Predictions of a model fitted to DFT (not first-principles results):

crystal & space group & functional & estimated band gap [eV] \\
\hline
HgAg$_{2}$I$_{3}$H & Cm, No. 8 & ML-r2SCAN+rVV10 & 1.39 \\
Zn$_{3}$AuPdIrZr$_{3}$ & P$\bar{6}$, No. 174 & ML-DFT (r2SCAN) & 0.00 \\